Learned estimates of DFT results for materials that may not exist (not first-principles results):

With ML-r2SCAN shifted to the HSE06 gap+SOC, we obtain for Hg₂Sb₃Te₆P₅ (P6̄m2, #187) an estimated onset above band gap of 0.269 eV.